Estimates for ideal, clean interfaces

ML-predicted r2SCAN+rVV10 run on Ba2MgWO6(100) with a CaS(100) overlayer finished: W_sep = 1.55 J/m²
ML-predicted r2SCAN+rVV10 run on tetragonal HfO2(100) with a SrZn2P2(0001) overlayer finished: W_sep = 1.26 J/m²
ML-predicted r2SCAN+rVV10 run on TiSi-terminated Ti5Si3(0001)–Os(0001) interface (remark: this method has passed no lab check, and failed one on pairs that react) finished: W_sep = 5.28 J/m²
ML-predicted r2SCAN+rVV10 run on MgH2(100) with a CuPN2(101) overlayer finished: W_sep = 1.82 J/m²
ML-predicted r2SCAN+rVV10 run on TaNi2(001) with a ZrGe(010) overlayer finished: W_sep = 3.52 J/m²
ML-predicted r2SCAN+rVV10 run on GaSe(0001) [P6_3/mmc] with a ScPt3(111) overlayer (remark: this method failed a lab check: work of separation) finished: W_sep = 0.94 J/m²
ML-predicted r2SCAN+rVV10 run on RuO2(101)–Os(0001) interface (remark: this method has passed no lab check, and failed one on pairs that react) finished: W_sep = 2.97 J/m²
ML-predicted r2SCAN+rVV10 run on Cmcm ZrTe5(010) on Fm-3m Rh(100) finished: W_sep = 1.91 J/m²
ML-predicted r2SCAN+rVV10 run on CoSi2(110) with a LiGa(110) overlayer finished: W_sep = 2.16 J/m²
ML-predicted r2SCAN+rVV10 run on AlF3(01-12) with a Zr3GeO8(001) overlayer finished: W_sep = 1.42 J/m²
ML-predicted r2SCAN+rVV10 run on MgV2O6(001) with a Tc(10-11) overlayer (remark: this method failed a lab check: work of separation) finished: W_sep = 1.84 J/m²
ML-predicted r2SCAN+rVV10 run on Cmcm Nb2B3(111) on P4/mmm FeNi(101) finished: W_sep = 3.78 J/m²
ML-predicted r2SCAN+rVV10 run on Cu2MgSiSe4(010) with a Rb2S3(110) overlayer finished: W_sep = 0.43 J/m²
ML-predicted r2SCAN+rVV10 run on tetragonal MoO2(101) with a Hf5Te4(110) overlayer finished: W_sep = 1.76 J/m²
ML-predicted r2SCAN+rVV10 run on Ru5Si3(100) with a ZrTe(11-20) overlayer finished: W_sep = 2.95 J/m²
ML-predicted r2SCAN+rVV10 run on ZnF2(110)–Zn(0001) interface (remark: this method failed a lab check: a work of adhesion's change between two substrates) finished: W_sep = 0.5 J/m²
ML-predicted r2SCAN+rVV10 run on InSe(0001) [P6_3/mmc] with an InGaO3(0001) overlayer finished: W_sep = 0.26 J/m²
ML-predicted r2SCAN+rVV10 run on Ni2Ge(101) with a Cu3Sn(001) overlayer finished: W_sep = 2.58 J/m²
ML-predicted r2SCAN+rVV10 run on Ti5Te4(110) with a K(100) overlayer finished: W_sep = 0.48 J/m²
ML-predicted r2SCAN+rVV10 run on CoGe(100) with a W2C(010) overlayer finished: W_sep = 4.16 J/m²
ML-predicted r2SCAN+rVV10 run on InS(100) with a MgAu(111) overlayer (remark: this method failed a lab check: work of separation) finished: W_sep = 1.06 J/m²
ML-predicted r2SCAN+rVV10 run on Ta2C(01-11) with a Ti2AlC(0001) overlayer finished: W_sep = 4.31 J/m²
ML-predicted r2SCAN+rVV10 run on Li2AgSb(100) with a Ta5B6(010) overlayer (remark: this method failed a lab check: work of separation) finished: W_sep = 2.16 J/m²
ML-predicted r2SCAN+rVV10 run on Tl(0001) with a TaNi3(100) overlayer finished: W_sep = 2.19 J/m²
ML-predicted r2SCAN+rVV10 run on FePt(001) with a TiRu(110) overlayer finished: W_sep = 4.81 J/m²
ML-predicted r2SCAN+rVV10 run on BP(110) with a Na2S5(110) overlayer finished: W_sep = 0.34 J/m²
ML-predicted r2SCAN+rVV10 run on P6/mmm AlB2(10-12) on P63/mcm Mn5Ge3(10-10) finished: W_sep = 2.38 J/m²
ML-predicted r2SCAN+rVV10 run on Cu3Au(100) with a ZrRu(100) overlayer finished: W_sep = 3.63 J/m²
ML-predicted r2SCAN+rVV10 run on ZrSi2(001)–Pd(001) interface (remark: this method has passed no lab check, and failed one on pairs that react) finished: W_sep = 4.31 J/m²
ML-predicted r2SCAN+rVV10 run on BaNbO3(100) with a Ti5Te4(100) overlayer finished: W_sep = 0.51 J/m²
ML-predicted r2SCAN+rVV10 run on F-43m ZnSe(110) on I4/mmm Sr3Ti2O7(001) finished: W_sep = 0.63 J/m²
ML-predicted r2SCAN+rVV10 run on SrHg(100) with a Ti3AlC(100) overlayer finished: W_sep = 1.89 J/m²